Estimated by a model fitted to DFT

- Cr2AlC(0001) (P6_3/mmc) on top of YCuS2(100) (Pnma): estimated r2SCAN+rVV10 (remark: this method failed a lab check: work of separation) work of interfacial separation 2.21 J m-2